* PtPd₃Cu₁₆In₄ in P1: ML-DFT-r2SCAN formation energy -0.12 eV per atom
* RbF(100) [Fm3̄m] deposited on W(110) [Im3̄m]: ML-r2SCAN+rVV10 (remark: this method failed a lab check) work of separation 0.64 J/m²
* CoSi₂(111)–Be(0001) interface: ML-r2SCAN+rVV10 (remark: this method failed a lab check) work of separation 2.80 J/m²
* Sc/c-BN(001) contact: ML-r2SCAN with HSE06 band edges (remark: this method failed a lab check) electron barrier 3.22 eV
* SnNi₆ZrGe₃ in P4/mmm: ML-DFT-r2SCAN plasma frequency 3.52 eV
* divanadium pentoxide in P2₁2₁2₁, vanadium vacancy defect: ML-DFT-HSE06 (remark: further charges may be stable) transition level above valence band (+1/0) 1.12 eV
* HfAgS₂ in C2/c, (001) surface plane: ML-DFT-r2SCAN surface energy 0.39 J/m²
* ZnY₂Se₄ in Cmcm: ML-r2SCAN+rVV10 hole mass 0.72 m_e
* H₁₂C₁₇N₂O₆ in Pc: ML-DFT-HSE06 (remark: without LO-TO splitting) highest zone-center phonon frequency 3351 cm⁻¹
* PdCoTl₂O₈ in Cmmm: ML-r2SCAN+U shear modulus 57 GPa
* Cd₂Mg₂TeSeS₂ in Pnma: ML-r2SCAN+rVV10 mean electron effective mass 0.216 electron masses
* NbTaHfON₄ in Cmc2₁, W substituting for Ta: ML-DFT-HSE06 (remark: further charges may be stable) transition level above valence band (+1/0) 2.28 eV